Approximate values from a learned model for known or invented materials (not calculations):

amorphous SiO2/HfO2 stack with an oxide layer whose cations are 50% vanadium and 50% samarium at a combined areal density of 3.6×10¹⁴ cm⁻²
functional: ML-DFT-r2SCAN
remark: a learned potential made the glass; this method failed a lab check; the HfO2 is largely crystalline
threshold shift: -0.287 V

amorphous Zn0.8P0.2O1.1 on monolayer MoSe2
functional: ML-r2SCAN with hybrid band edges
remark: a learned potential made the glass; this method failed a lab check
electron barrier: 0.76 eV

orthorhombic indium trifluoride [Pnma]
functional: ML-DFT-r2SCAN
electronic permittivity by r2SCAN: 2.39

hexagonal Y10In3As3 [P-62m]
functional: ML-DFT-r2SCAN
formation energy: -0.95 eV/atom

monoclinic Ni3SiO5(10-1) surface [P2_1/m], from the bulk band edges
functional: ML-DFT-HSE06
ionization energy: 6.60 eV

SrLaAgTe3 [I-42d], (100) surface, from the bulk band edges
functional: ML-r2SCAN+rVV10
ionization energy: 5.08 eV

triclinic YAlGa5Si2(10-2) surface [P1]
functional: an ML model of the study of adsorption in HSE06+D4 (starting from r2SCAN's structures)
adsorption energy of CO by HSE06+D4: -0.79 eV

InGaO3 [P63/mmc], O vacancy, in the growth that favours it most
functional: ML-r2SCAN with HSE06 band edges
remark: further charges may be stable
formation energy with Fermi level in mid gap: -0.92 eV

tetragonal In2SnTe4 [I-4]
functional: ML-r2SCAN+rVV10
bulk modulus: 22.6 GPa

melt-quenched amorphous Si17.9La12.4B6.2O63.6
functional: ML-r2SCAN+rVV10
remark: a learned potential made the glass
Young's modulus: 67 GPa

tetragonal AgB3As2S2 [P-4m2]
functional: ML-HSE06+D3
predicted band gap: 1.77 eV

melt-quenched amorphous gallium-antimony-tellurium (15 at.% Ga, 12 at.% Sb and 73 at.% Te)
functional: ML-r2SCAN+rVV10
remark: a learned potential made the glass
density: 5.63 g/cm³

rhombohedral InCO3 [R-3c], Sn replacing In
functional: ML-DD-RSH-CAM
remark: further charges may be stable
transition level above valence band (0/-1): 4.34 eV

monoclinic Sc4Ga2S9(20-1) surface [P2_1/c]
functional: ML-DFT-r2SCAN
ionization energy: 6.27 eV

tetragonal CuMg2GaSe4 [I-42m], Li replacing Mg
functional: ML-DFT-HSE06
remark: further charges may be stable
transition level above valence band (0/-1): 0.32 eV

melt-quenched amorphous Sr21Si14.7Ta4O60.3
functional: an ML model of a learned potential
density: 4.25 g/cm³

Sr (111)/PdSi (011) (MnP type)
functional: ML-r2SCAN+rVV10
remark: this method failed a lab check
work of separation: 2.24 J/m²

melt-quenched amorphous Hf13.8Si13.5B7.3O65.5
functional: ML-DFT-r2SCAN
remark: a learned potential made the glass
static dielectric constant: 8.1

GeI4 [I-42m], (110) surface
functional: ML-DFT-r2SCAN
surface energy: 0.04 J/m2

K4PaVAt3Pt3O23 [P312]
functional: ML-DFT-HSE06
electronic permittivity: 4.45

Im-3m Cr(100) on I4/mcm V5Si3(101)
functional: ML-r2SCAN+rVV10
remark: this method failed a lab check
work of separation: 3.96 J/m²

rhombohedral SnPb3Br8 [R-3m]
functional: ML-r2SCAN+rVV10
predicted band gap: 2.32 eV

amorphous Mg66Zn34 oxide
functional: ML-r2SCAN+rVV10
remark: a learned potential made the glass
Young's modulus: 110 GPa

orthorhombic Zn2BO2(BO3) [Ima2]
functional: ML-DFT-r2SCAN
mean lattice thermal conductivity with one isotope of each element at 300 K by the Boltzmann equation in r2SCAN: 3.9 W/(m K)